Estimates, from a fitted model

For each compound: ML-estimated fundamental gap [electron volts]; ML-estimated thermal conductivity [W/(m K)]; ML-estimated Debye temperature Θ_D [K]; ML-estimated melting point [K]; ML-estimated ion-clamped dielectric constant
NaEuH3 1.78 4.12 346 920 5.0
NaCd4Ga5S12 3.03 1.93 252 1243 5.0
Al1 Ga1 Li2 O4 6.37 9.8 627 1843 2.8
Fe2Si0.98Bi0.02Se4 0.73 1.88 226 1193 9
Cd1 Cl4 Tl2 3.72 0.482 136 605 3.9
As2 Fe1 Li1 O7 2.50 4.21 458 1142 3.5
NaCl0.95F0.05 8.37 4.78 317 1026 2.3
Cu2.05Mn0.882Ni0.098Sn0.99Se4 1.24 1.94 221 999 10
Sc0.6Al0.4N 2.66 9.0 807 2356 6.8
Ag2 Na1 S4 Sb1 2.20 0.56 189 892 5.8
Ba0.12Sr1.88ZnWO6 3.65 2.44 365 1918 4.2
cubic ErNi0.96Sb0.75As0.25 (F-43m, No. 216) 0.19 3.02 313 1749 16
orthorhombic Cd1 Na2 S6 Sn2 (Fdd2, No. 43) 2.70 1.11 199 894 4.5
La0.2Y0.8H2.9 2.39 3.95 491 1329 7.0
BiOCl0.1Br0.9 2.75 0.89 170 878 6.2
Sr2SiTe1.8Se2O0.2 1.88 0.67 188 1281 5.9
Cd4 Cu2 F9 O14 2.63 1.63 283 697 3.0
Ag6Cu(TeO5)2 1.70 1.17 238 1050 5.3
tetragonal Cu2ZnSn0.42Si0.58S4 (I-4, No. 82) 2.14 2.23 332 1318 6.5
Ba2Nd0.3Tb0.7NbO6 3.78 1.91 406 2480 4.5
cubic Co2 Hf2 O7 (Fm-3m, No. 225) 1.85 4.93 483 2222 5.8
Cl2 Ga4 H9 N1 4.96 1.77 222 370 3.1
Sb2Te2.74S0.26 0.38 0.93 169 826 42
H7 La1 Mg2 Pt1 1.41 3.09 391 1154 6.2